# Surrogate-model predictions for real and hypothetical materials (not simulated directly)

Compound & Method & Remark & Work of separation [J/m²] \\
\hline
cubic MgS(100) covered by tetragonal NbP(001) & ML-r2SCAN+rVV10 & this method failed a lab check & 1.58 \\
Pm-3m HoHg(110) on C2/c Y2SiO5(10-1) & ML-r2SCAN+rVV10 & this method failed a lab check & 1.54 \\
cubic TbNiSb(110) covered by fcc Al(110), lattice match 3 & ML-r2SCAN+rVV10 & this method failed a lab check & 2.01 \\
P63mc GaN(0001)B on Fm-3m HgSe(100) & ML-r2SCAN+rVV10 & this method failed a lab check & 1.39 \\
Fm-3m Pt(110) on P21/c SrBiO3(010) & ML-r2SCAN+rVV10 & this method failed a lab check & 2.14 \\
tetragonal HfO2(100) covered by cubic Fe(100) & ML-r2SCAN+rVV10 & this method failed a lab check & 1.77 \\
I41md NbAs(001) on R-3m MgCN2(01-12) & ML-r2SCAN+rVV10 & this method failed a lab check & 1.33 \\
orthorhombic YAlO3(100) covered by cubic NaBr(100) & ML-r2SCAN+rVV10 & this method failed a lab check & 0.57 \\
cubic MgPd(100) covered by rock-salt MgO(100) & ML-r2SCAN+rVV10 & this method failed a lab check & 1.09 \\
Pm-3m YPd3(111) on C2/m Ga2O3(100) & ML-r2SCAN+rVV10 & this method failed a lab check & 1.36 \\
cubic NaF(100) covered by tetragonal Ca4As2O(001) & ML-r2SCAN+rVV10 & this method failed a lab check & 0.47 \\
R-3m PtCoO2(01-12) on I-42d CuGaS2(101) & ML-r2SCAN+rVV10 & this method failed a lab check & 0.98 \\